KLuO<sub>2</sub> (No. 166) by ML-HSE06 → static dielectric constant 13
Ca<sub>10</sub>(AsO<sub>4</sub>)<sub>6</sub>S (No. 147) by ML-HSE06 → estimated E<sub>gap</sub> 4.4 eV
Sr<sub>2</sub>Ag<sub>2</sub>HfO<sub>5</sub> (10-1) surface (No. 12) by ML-r2SCAN → ionization potential 4.6 eV
Pd<sub>2</sub>Au<sub>3</sub>In<sub>3</sub> (30-32) surface (No. 189) by an ML model of the study of adsorption in HSE06+D4 (starting from r2SCAN+rVV10's structures) → adsorption energy of oxygen from HSE06 with the D4 dispersion correction 1.5 eV
Al<sub>6</sub>In<sub>8</sub>Te<sub>15</sub>Se<sub>6</sub> (No. 21) by ML-r2SCAN+rVV10 → valence-band hole effective mass 1.1 m0
C<sub>16</sub>H<sub>32</sub>Bi<sub>4</sub>O<sub>8</sub>S<sub>2</sub> (No. 2) by ML-r2SCAN+rVV10 → heat of formation -0.4 eV/atom
MgGeO3 (C2/c), Al on Mg's site, in the growth that favours it most by ML-r2SCAN with HSE06 band edges (remark: further charges may be stable) → energy of defect formation with the Fermi level at the gap centre -0.5 eV
Ti<sub>4</sub>V<sub>2</sub>Cr<sub>3</sub>Ga<sub>3</sub>Te<sub>4</sub> (10-12) surface (No. 194) by ML-r2SCAN → work function 4.0 eV
Ru2P on Ge(111) by ML-r2SCAN → interfacial energy γ 0.7 J/m2
YTaAl<sub>2</sub> (No. 62), (Ta_Y + Y_Ta) defect complex, charge: 0 by ML-r2SCAN → ΔE for site exchange of a nearby atom pair 2.0 eV
amorphous Ag70Ti14La8Pb8 oxide by ML-r2SCAN+rVV10 (remark: a learned potential made the glass) → density ρ 7.2 g cm⁻³
Zr<sub>5</sub>O<sub>3</sub> (010) surface (No. 44) by ML-r2SCAN → surface energy 1.7 J/m2